Estimated by a model fitted to DFT

When Cd(0001) (P6_3/mmc) grown on Gd2BiO2(101) (I4/mmm) is calculated with ML-predicted r²SCAN+rVV10, the work of separation is 0.61 J m⁻². We ran ML-predicted r²SCAN+rVV10 on TiRe(100) (Pm-3m) grown on Al(111) (Fm-3m) and found that its work of separation is 4.9 J m⁻².